# Values estimated by a neural network for materials that may not exist (not first-principles results)

When H$_9$MnNaRb in Pnma, No. 62 is calculated with ML-HSE06, the estimated band gap is 5.51 eV.
When N$_{0.56}$Te$_{0.44}$ glass (2.994 g/cc) is calculated with ML-r2SCAN (remark: a learned potential made the glass), the static dielectric constant is 21.4.
When the Ni$_2$O$_5$Zn(001) surface in C2/m, No. 12 is calculated with ML-r2SCAN, the surface energy is 0.32 J/m².
When GaSn$_2$Y$_8$ in C2/m, No. 12 is calculated with ML-r2SCAN, the plasma frequency is 1.73 eV.
We ran ML-r2SCAN on Hf$_2$O$_{16}$Ta$_2$Ti$_3$Zn in P1, No. 1 (temperature: 300) and found that its mean lattice thermal conductivity with one isotope of each element at 300 K by the Boltzmann equation in r2SCAN is 3.02 W/(m K).
When Gd$_6$InO$_{13}$V in P2, No. 3 is calculated with ML-r2SCAN, the static dielectric constant is 21.3.
We ran ML-r2SCAN on AgAuCs$_2$ in Amm2, No. 38 and found that its estimated band gap is 0.00 eV.
When the Bi$_3$S$_6$Sc(10$\bar{1}$) surface in P2$_1$/m, No. 11 (from the bulk band edges) is calculated with ML-HSE06, the ionization energy is 5.37 eV.
We ran ML-r2SCAN on CuNbPt$_5$ in P4/mmm, No. 123 and found that its estimated band gap is 0.00 eV.
When hexagonal Ti$_2$AlN(10$\bar{1}$0) with a tetragonal Ba$_2$SnO$_4$(001) overlayer is calculated with ML-r2SCAN+rVV10 (remark: this method failed a lab check), the work of separation is 0.96 J/m².
We ran ML-r2SCAN+rVV10 on B$_{12}$H$_{12}$Mg in Cc, No. 9 and found that its estimated band gap is 5.25 eV.
When the Al$_2$Ba$_5$Si$_7$(10$\bar{1}$) surface in C2/m, No. 12 is calculated with ML-r2SCAN, the work function is 2.53 eV.
We ran ML-r2SCAN on the Al$_6$TiZn(111) surface in P4/mmm, No. 123 and found that its work function is 4.21 eV.
We ran an ML model of a learned potential on Mg$_{0.51}$Si$_{0.32}$Y$_{0.17}$O$_x$ glass and found that its density is 3.31 g/cm³.
When tetragonal CuInS$_2$(110) with a cubic RbF(100) overlayer is calculated with ML-r2SCAN+rVV10 (remark: this method failed a lab check), the work of separation is 0.40 J/m².
When ZrMgRhGe2 in I-4m2 is calculated with ML-r2SCAN, the plasma frequency is 3.62 eV.